Estimates for ideal, clean interfaces

According to ML-r²SCAN+rVV10, P4/mmm NbIr(110) on P63/mmc Tm(10-10) has a work of separation of 3.83 J/m².
According to ML-r²SCAN+rVV10, Pnma MgB4(001) on I4/mmm Bi2O2Se(112) has a work of separation of 1.75 J/m².